{"formula": "manganese tin fluoride MnSnF6", "sg": "R-3, #148", "xc": "ML-HSE06 hybrid DFT", "electronic dielectric constant": 2.14}
{"formula": "BaMg2V2O8", "sg": "I41/acd", "xc": "ML-r2SCAN meta-GGA", "effective mass (holes) [mₑ]": 8.0}
{"formula": "monolayer GaSe on 1T-TaS2", "xc": "ML-r2SCAN+rVV10 with HSE06 band edges", "remark": "this method failed a lab check", "n-type SBH [eV]": 1.79}
{"formula": "barium gallium selenide BaGa2Se4", "sg": "Fddd, #70", "case": "Ga(Ba)", "xc": "ML-r2SCAN+rVV10 with HSE06 band edges", "remark": "further charges may be stable", "(+/0) donor level above the valence band [eV]": 1.00}
{"formula": "La2SiO4", "sg": "R-3m, #166", "case": "(01-12) surface, from the bulk band edges", "xc": "ML-r2SCAN+U", "VBM depth below vacuum [eV]": 3.52}
{"formula": "La6YIn5", "sg": "Cmmm", "xc": "ML-r2SCAN meta-GGA", "bulk modulus B_0 [GPa]": 46.4}
{"formula": "As19Ga5Si76 glass", "xc": "an ML model of a learned potential", "mass per unit volume [g cm⁻³]": 3.91}
{"formula": "Ba12Cl5F19", "sg": "P-62m, #189", "xc": "ML-r2SCAN meta-GGA", "remark": "without LO-TO splitting", "highest-frequency Γ mode without LO–TO splitting [cm-1]": 336}
{"formula": "gallium nitride (10-10) contacted by scandium monoselenide", "xc": "ML-r2SCAN with HSE06 band edges", "remark": "this method failed a lab check", "n-type SBH [eV]": 0.75}
{"formula": "lanthanum praseodymium copper germanide La6PrCu10Ge6", "sg": "P-62m, #189", "xc": "ML-r2SCAN meta-GGA", "formation enthalpy [eV/atom]": -0.53}
{"formula": "Li3CeAs2", "sg": "P-3m1", "case": "Nb on Li's site", "xc": "ML-r2SCAN with HSE06 band edges", "remark": "further charges may be stable", "acceptor ionization energy (0/−) [eV]": 0.86}
{"formula": "Si0.8N0.2O1.9 on a 4H-SiC substrate", "xc": "ML-r2SCAN with hybrid band edges", "remark": "a learned potential made the glass; this method failed a lab check", "conduction band offset of Si0.8N0.2O1.9 with respect to 4H-SiC [eV]": 2.93}
{"formula": "CaMg2Si2O7", "sg": "Cmcm, #63", "xc": "ML-r2SCAN, quasi-harmonic to first order", "average linear CTE at 300 K (r2SCAN) [ppm/K]": 4.7}
{"formula": "indium phosphide/In0.125Ga0.875As0.1875P0.8125 heterojunction, strained to InAs (001)", "xc": "ML-HSE06 + spin-orbit coupling", "remark": "this method failed a lab check", "valence band offset of InP with respect to In0.125Ga0.875As0.1875P0.8125 [eV]": -0.41}
{"formula": "MgY4Se5", "sg": "P-6m2", "xc": "ML-r2SCAN meta-GGA", "shear modulus G [GPa]": 39.0}
{"formula": "germanium(110) contacted by Nb3Rh", "xc": "ML-r2SCAN with HSE06 band edges", "remark": "this method failed a lab check", "n-type SBH [eV]": 0.55}
{"formula": "barium hexafluorogermanate (11-20) [R-3m]/silver hexafluoroantimonate (100) [Ia-3] stack", "xc": "ML-r2SCAN+rVV10 with HSE06 band edges", "valence band offset of BaGeF6 with respect to AgSbF6 [eV]": -2.33}
{"formula": "Au2Bi3 intermetallic", "sg": "P21/m, #11", "xc": "ML-DFT (PBEsol)", "shear modulus G [GPa]": 15.2}
{"formula": "cadmium sulfide (11-20) [P63mc]/cadmium cyanamide (01-12) [R-3m] stack, fit 2", "xc": "ML-r2SCAN+rVV10 with HSE06 band edges", "valence band offset of CdS with respect to CdCN2 [eV]": -0.39}
{"formula": "Cs4HgCdSn2 intermetallic", "sg": "I-42m, #121", "xc": "ML-HSE06 hybrid DFT", "estimated band gap [eV]": 0.72}
{"formula": "LiCu4P3Se4S8", "sg": "P2/c", "xc": "ML-r2SCAN+rVV10", "effective mass (holes) [mₑ]": 2.29}
{"formula": "zirconium gate on alumina", "xc": "ML-r2SCAN meta-GGA", "remark": "a learned potential made the glass", "rigid work of separation [J/m2]": 3.53}
{"formula": "6H-SiC(0001) contacted by La2Sn5", "xc": "ML-r2SCAN meta-GGA", "specific interface energy γ_i [J/m2]": 1.51}
{"formula": "magnesium fluoride (110) [P42/mnm]/silicon diselenide (110) [Ibam] stack", "xc": "ML-r2SCAN+rVV10 with HSE06 band edges", "valence band offset of MgF2 with respect to SiSe2 [eV]": -5.05}